Estimates, from a fitted model

Columns: ML-estimated band-gap energy [eV]; ML-estimated Debye temperature θ_D [K]
BGa0.06N0.94 4.89 1100
InP0.95Sb0.05 1.23 290
Ag0.85Na0.15F 2.98 200
MnMgTe2 2.35 180
Eu1.49Si0.51N0.66O2.28 2.31 390
Fdd2 Sn2CdNaKS6 2.65 200
Tl2HgSiS0.6Te3.4 0.94 120
KBSe4O12F4 4.92 230